Estimated by a model fitted to DFT

monoclinic HfO2 (space group P21/c), Na_Hf-Cr_i pair by ML-estimated HSE06 → binding energy at E_F = the conduction band's bottom -0.36 eV